ML estimates for known or invented materials (not calculations)

ML-DFT-r2SCAN run on Cu3ScO6 (Cmmm), (021) surface finished: ionization potential = 6.4 eV
ML-DFT-r2SCAN run on Co-Pt compound Co12Pt17 (I-43m) finished: compression modulus = 229 GPa